formula	functional	remark	result
CdS/GaAs0.75Sb0.25 heterojunction on a (001) GaSb substrate	ML-HSE06 with spin–orbit coupling	this method failed a lab check	band offset VBM(CdS) − VBM(GaAs0.75Sb0.25) -1.60 eV
AlAs0.625P0.375/Al0.3125Ga0.6875P heterojunction on a (001) GaAs substrate	ML-HSE06 with spin–orbit coupling	this method failed a lab check	band offset VBM(AlAs0.625P0.375) − VBM(Al0.3125Ga0.6875P) -0.22 eV
Si0.09375Ge0.90625/In0.1875Al0.8125As on Ge(001)	ML-HSE06 with spin–orbit coupling	this method failed a lab check	band offset VBM(Si0.09375Ge0.90625) − VBM(In0.1875Al0.8125As) 0.95 eV
CdSe0.875Te0.125/In0.5Ga0.5As heterojunction on a (110) Zn0.5625Cd0.4375Te substrate	ML-HSE06 with spin–orbit coupling	this method failed a lab check	band offset VBM(CdSe0.875Te0.125) − VBM(In0.5Ga0.5As) -0.80 eV